Estimated by a model fitted to DFT

tetragonal V3B2(110) on a rhombohedral Ti5Al2C3(0001) substrate by ML-predicted r2SCAN+rVV10 -> interface separation energy 5.37 J/m^2
Pm-3m TbHg(110) on I41/amd Sn(100) by ML-predicted r2SCAN+rVV10 -> interface separation energy 1.75 J/m^2
monoclinic Ta2O5(100) on a trigonal SrSb2O6(10-11) substrate by ML-predicted r2SCAN+rVV10 -> interface separation energy 1.31 J/m^2
C15 PrMg2(100) on a CsCl-type NdCd(100) substrate by ML-predicted r2SCAN+rVV10 -> interface separation energy 1.85 J/m^2
cubic FeRh(100) on an ε-Cu15Si4(100) substrate by ML-predicted r2SCAN+rVV10 -> interface separation energy 3.56 J/m^2
tetragonal Ta5Ge3(110) on a brownmillerite-type Ca2Al2O5(010) substrate by ML-predicted r2SCAN+rVV10 (remark: this method failed a lab check: work of separation) -> interface separation energy 2.41 J/m^2
cubic ZrB12(100) on a hexagonal Nb2AlC(0001) substrate by ML-predicted r2SCAN+rVV10 -> interface separation energy 4.88 J/m^2
hexagonal Cr2AlC(0001) on a β′-TaRu(101) substrate by ML-predicted r2SCAN+rVV10 -> interface separation energy 5.26 J/m^2